Formula & Method & Remark & Gravimetric density [g/cm^3] \\
\hline
amorphous La$_2$O$_3$–Nb$_2$O$_5$–SiO$_2$ (38.7 mol% La$_2$O$_3$, 22.6 mol% Nb$_2$O$_5$, 38.7 mol% SiO$_2$) & ML-r2SCAN+rVV10 & a learned potential made the glass & 5.12 \\
amorphous SiO$_2$–SrO (78 mol% SiO$_2$, 22 mol% SrO) & ML-r2SCAN+rVV10 & a learned potential made the glass & 2.82 \\
amorphous Al$_2$O$_3$–SiO$_2$–Nb$_2$O$_5$ (46 mol% Al$_2$O$_3$, 41.3 mol% SiO$_2$, 12.7 mol% Nb$_2$O$_5$) & ML-r2SCAN+rVV10 & a learned potential made the glass & 3.21 \\
amorphous As$_{17}$S$_{83}$ (at.%) & ML-r2SCAN+rVV10 & a learned potential made the glass & 2.42 \\